Estimates, from a fitted model

ML-estimated room-temperature thermal conductivity [W/m·K]
Li2CoGeO4: 4.51
Zr1.12Ir0.98Sb0.891Ge0.009: 8.5
Pna21 LiRhSe2: 2.53
Rb2Cu3PbF12 (R-3, #148): 1.26
Sr3Al2Si6: 8.3
KY(SO4)2: 2.47
Ta2ZnCoO7: 2.22
CaNaP: 3.47
KBaAsO4 (P31c, #159): 1.85
Bi0.0112Li0.05Ni0.93OTi0.0088: 13.2
ZrBr2: 4.42
Al1.4Fe0.6O3: 9.3
Ho1.9Ni0.1O3: 5.4
AgCs2RhF6: 0.77
Hg0.97Be0.03Te: 1.29
SrNd2ZnO5: 2.03
PdCl: 5.7
KCaBi: 1.77
K9SmTe6: 0.87
monoclinic KHo(WO4)2: 2.91
Y2Al15Sb9Te12: 1.76
Nd2V2O7: 2.17
Ca2Mg4MoP6: 2.30
SrSc2O4: 4.48